Zr2TaCu (space group P4/mmm); ML-r2SCAN; incompressibility: 126 GPa
amorphous Si15.4Mg11.6Al8.1Ti3.5O61.5; an ML model of a learned potential; ρ: 2.66 g/cc
CdNiF4 (space group Cmmm); ML-r²SCAN+U; electron effective mass: 0.47 m0
silicon(110)–MgPd interface, with segregated Zn; ML-r²SCAN with HSE06 band edges (remark: this method failed a lab check); electron Schottky barrier: 0.56 eV
Ga3O3(PO4) (space group R3m), interstitial Li (Li_i); ML-HSE06 (remark: further charges may be stable); (1+/0) CTL above the VBM: 5.51 eV
Rb4ZnCd3P4 (space group P-1); ML-r²SCAN+rVV10; electron effective mass: 0.176 m0
interface of In0.4375Al0.5625As0.25P0.75 with Si1−xGex (x = 0.90625) grown on GaAs0.25P0.75(001); ML-HSE06 + spin-orbit coupling (remark: this method failed a lab check); conduction band offset (second layer relative to the first layer): 0.11 eV
6H-SiC(000-1)–V3Ir interface; ML-r2SCAN; interfacial energy σ: 2.09 J m⁻²
aluminum antimonide (110)–chromium interface; ML-r2SCAN; interfacial energy σ: 1.59 J m⁻²
NpFe2Se2S2 (space group Pbam); ML-r²SCAN+rVV10; hole effective mass m_p*: 3.8 m0
Ni3Mo–a-ZrO2 interface; ML-r2SCAN (remark: a learned potential made the glass); unrelaxed interfacial separation energy per unit area: 2.06 J m⁻²
amorphous cobalt-hafnium (64 at.% Co and 36 at.% Hf); ML-r2SCAN (remark: a learned potential made the glass; the modulus is about 15% above a fully relaxed glass's); Young's modulus E: 128 GPa
NiCdSeS (space group P3m1); ML-HSE06; estimated E_gap: 1.36 eV
Ba2Sr4Sm3Mg3N9 (space group P1), N vacancy (V_N); ML-HSE06 (remark: further charges may be stable; 4f levels left out); (1+/0) CTL above the VBM: 1.92 eV
amorphous As29Sb15Te56; ML-r²SCAN with HSE06's shift (remark: a learned potential made the glass; this method failed a lab check); estimated Tauc-plot optical bandgap: 0.66 eV
C9H9FN2O (space group P-1); ML-r²SCAN+rVV10; electron effective mass: 5.4 m0
amorphous boron-carbon (63 at.% B and 37 at.% C, mass density 2.188 g cm⁻³); ML-r2SCAN (remark: a learned potential made the glass); static dielectric constant: 14.0
SiC (space group P3m1), Zn on Si's site; ML-r²SCAN with HSE06 band edges (remark: further charges may be stable); acceptor ionization energy (0/1−): 0.66 eV
Pb2MgWO6 (space group C2/m), (110) surface; ML-r²SCAN+U; ionization potential: 5.45 eV
Na2MgHfTe4 (space group P-1), temperature: 300; ML-r²SCAN+rVV10; isotope-pure κ_ph at T = 300 K, averaged over directions (BTE, r2SCAN): 1.00 W/mK
(001) Pu4In2Ga4Ir2O21 surface (space group P2/m); ML-r2SCAN; workfunction: 5.58 eV
Na2Sb2Au2I8O27 (space group P1), neutral Na vacancy, Na-rich; ML-r²SCAN+U; energy of formation: 5.05 eV
P4/nmm lanthanum oxybromide (001)/P63/mmc scandium oxysulfide (0001) junction; ML-r²SCAN+rVV10 (remark: this method failed a lab check); work of separation: 0.28 J m⁻²
P-4m2 AlGaAs2(100) [zincblende (110)] on Pnma GdScO3(001); ML-r²SCAN+rVV10 with HSE06 band edges (remark: 4f levels left out); valence band offset (film relative to the substrate): 2.84 eV